Properties predicted by machine learning (not calculations).

Q: What does ML-HSE06+SOC give for the junction between ZnCdSe (Zn content 6.25%) and magnesium selenide, coherently strained to (001)-oriented Zn0.125Cd0.875Se (remark: this method failed a lab check)?
A: The hole barrier from the first layer into the second is 0.76 eV.

Task: estimate the ML-HSE06+SOC result for the junction between In0.4375Ga0.5625As0.75P0.25 and In0.4375Al0.5625As0.625P0.375, coherently strained to (001)-oriented Zn0.625Cd0.375Se (remark: this method failed a lab check).
Answer: hole barrier from the first layer into the second 0.36 eV

Task: estimate the ML-HSE06+SOC result for the junction between In0.125Ga0.875As0.875Sb0.125 and indium phosphide, coherently strained to (001)-oriented InP (remark: this method failed a lab check).
Answer: hole barrier from the first layer into the second 0.65 eV

Task: estimate the ML-HSE06+SOC result for In0.0625Ga0.9375As0.875P0.125/AlAs0.625Sb0.375 on In0.9375Ga0.0625P(001) (remark: this method failed a lab check).
Answer: hole barrier from the first layer into the second 0.20 eV

Q: What does ML-HSE06+SOC give for the junction between CdSeTe (Te content 81.25%) and Zn0.25Mg0.75Se0.0625Te0.9375, coherently strained to (110)-oriented CdTe (remark: this method failed a lab check)?
A: The hole barrier from the first layer into the second is 0.38 eV.

Task: estimate the ML-HSE06+SOC result for the junction between InGaAs (In content 43.75%) and SiSn (Sn content 6.25%), coherently strained to (001)-oriented GaAs (remark: this method failed a lab check).
Answer: hole barrier from the first layer into the second 0.17 eV

Q: What does ML-HSE06+SOC give for the junction between SiGe (Ge content 93.75%) and Si0.21875Ge0.75Sn0.03125, coherently strained to (110)-oriented GaAs (remark: this method failed a lab check)?
A: The hole barrier from the first layer into the second is 0.07 eV.

Q: What does ML-HSE06+SOC give for the junction between InGaAs (In content 81.25%) and In0.875Ga0.125As0.5P0.5, coherently strained to (001)-oriented InP (remark: this method failed a lab check)?
A: The hole barrier from the first layer into the second is 0.26 eV.

Q: What does ML-HSE06+SOC give for the junction between indium arsenide and InGaP (In content 81.25%), coherently strained to (001)-oriented ZnTe (remark: this method failed a lab check)?
A: The hole barrier from the first layer into the second is 0.22 eV.

Q: What does ML-HSE06+SOC give for the junction between gallium arsenide and In0.625Al0.125Ga0.25As0.5P0.5, coherently strained to (001)-oriented GaAs0.5P0.5 (remark: this method failed a lab check)?
A: The hole barrier from the first layer into the second is 0.14 eV.

Q: What does ML-HSE06+SOC give for the junction between AlGaAs (Al content 31.25%) and SiGe (Ge content 46.875%), coherently strained to (001)-oriented InP (remark: this method failed a lab check)?
A: The hole barrier from the first layer into the second is -0.34 eV.

Q: What does ML-HSE06+SOC give for AlSb/AlAs0.0625Sb0.9375 on GaSb(110) (remark: this method failed a lab check)?
A: The hole barrier from the first layer into the second is 0.05 eV.